* rhombohedral RuPdO2 [R-3m]: ML-DFT (r2SCAN) hydrostatic bulk modulus 197 GPa
* tetragonal MgCaTeSe [I-42m]: ML-r²SCAN+rVV10 bulk over shear modulus 4.2
* tetragonal PtZnS2 [P4_2/mmc]: ML-r²SCAN+rVV10 longitudinal sound speed 4.3 km/s
* monoclinic Ho6P5 [C2/m], neutral vacant P site (Va(P)), P-rich: ML-DFT (r2SCAN) unrelaxed formation energy 4.3 eV
* hexagonal Sc5Ge3(10-10)/cubic TiC(100) interface: ML-r²SCAN+rVV10 contact potential -1.2 eV
* trigonal RbK2As2F9 [P-3m1]: ML-r²SCAN+rVV10 shifted to the HSE06 gap refractive index at 589 nm (across c) 1.6
* monoclinic InRb3Br6 [P2_1/c]: ML-r²SCAN+rVV10 shifted to the HSE06 gap onset of direct absorption at 10 per μm 4.6 eV
* orthorhombic Ag3PtLa2 [Pmm2]: ML-DFT (r2SCAN) elastic constant (C12) 62 GPa